Estimates from a network trained on simulations (not calculations).

[ML-r²SCAN with HSE06 band edges] monoclinic Ca₃Ge₂P₄ in P2₁/c, Sb_P, at the defect's most favorable μ limit (remark: further charges may be stable): energy of formation for net charge +1 with the electron chemical potential at the VBM = 0.49 eV
[ML-r2SCAN meta-GGA] orthorhombic LiS₅TiY₂ in Cmc2₁, at a temperature of 300 K: κph with boundary scattering for 100 nm grains = 1.96 W/(m·K)
[ML-r2SCAN meta-GGA] orthorhombic La₄Mg₂Si in Cmcm: unscreened plasma energy of the conduction electrons = 1.95 eV
[ML-r2SCAN meta-GGA] orthorhombic AgAuCa in Cmme: ρ = 8.62 g/cm3
[ML-r2SCAN meta-GGA] tetragonal CrY₂Zn in P4/mmm: bandwidth of spin-wave excitations = 226 meV
[ML-r²SCAN shifted to the HSE06 gap] rhombohedral Ac₂K₂O₆Zr in R3̄m: ideal PCE at 0.5 μm absorber thickness (direct transitions only) = 0.0 %
[ML-r2SCAN meta-GGA] tetragonal HfZnZr in P4/mmm: D(EF) = 0.80 per eV per atom
[ML-r²SCAN+U and HSE06] hexagonal FeH₂O₆RbV₂ in P6₃mc: maximum longitudinal piezoelectric stress coefficient = 0.55 C/m²
[ML-r2SCAN meta-GGA] monoclinic Ti₃VZn₄ in C2/m: formation energy per atom including spin-orbit coupling = -0.17 eV atom⁻¹
[ML-r2SCAN meta-GGA] CaC6Ga6 in Immm: 633 nm reflectance = 30.3 %
[ML-r2SCAN meta-GGA] MgRh5Al6 in Immm: imaginary part of the interband dielectric function at 1.5 eV = 18.7
[ML-r²SCAN+rVV10] monoclinic AuNi₂ in Pc: E = 154 GPa
[ML-r²SCAN+U] La3AgO7 in P212121: Ranganathan–Ostoja-Starzewski anisotropy index = 0.32
[ML-r²SCAN+rVV10] Sn(100) on MgAl2O4(001) (spinel structure) (remark: this method failed a lab check): Young contact angle θY = 107 deg
[ML-r2SCAN meta-GGA] La2HfRh4As3 in P-4m2: D(EF) = 0.579 per eV per atom
[ML-r2SCAN meta-GGA] cubic Pt₃Sb₄U₃ in I4̄3d: 633 nm reflectance = 48.2 %